Estimates for ideal, clean interfaces

Formula & Theory & Remark & Work of separation W_sep [J m⁻²] \\
\hline
Ru(0001) grown on Sb2Te3(0001) & surrogate r2SCAN+rVV10 & this method failed a lab check: work of separation & 2 \\
Ni(110) grown on YH2(111) & surrogate r2SCAN+rVV10 & - & 2.8 \\